Values estimated by a neural network for possibly hypothetical materials (not first-principles results)

When glassy Si-Ti-O (cation ratio Si:Ti = 96:4) is calculated with ML-r²SCAN+rVV10 (remark: a learned potential made the glass), the Young modulus is 66 GPa.

When amorphous Ti43W29Zr28 oxide is calculated with ML-r²SCAN+rVV10 (remark: a learned potential made the glass), the Young modulus is 85 GPa.

We ran ML-r²SCAN+rVV10 on a-Ge0.3Sb0.04Te0.52S0.14 (remark: a learned potential made the glass) and found that its Young modulus is 21.6 GPa.

We ran ML-r²SCAN+rVV10 on a-B0.85Hf0.15O1.575 (remark: a learned potential made the glass) and found that its Young modulus is 45.8 GPa.

We ran ML-DFT (r2SCAN) on a-W0.39Ta0.15B0.46 (remark: a learned potential made the glass; the modulus is about 15% above a fully relaxed glass's) and found that its Young modulus is 304 GPa.

When a-SiMgOxNy (Si:Mg = 56:44, O:N = 70:30) is calculated with ML-r²SCAN+rVV10 (remark: a learned potential made the glass), the Young modulus is 131 GPa.

When a-Al0.55Hf0.36Ca0.09O1.635 is calculated with ML-r²SCAN+rVV10 (remark: a learned potential made the glass), the Young modulus is 141 GPa.

When a-Zn0.83Ga0.11Sn0.06O1.115 is calculated with ML-r²SCAN+rVV10 (remark: a learned potential made the glass), the Young modulus is 95 GPa.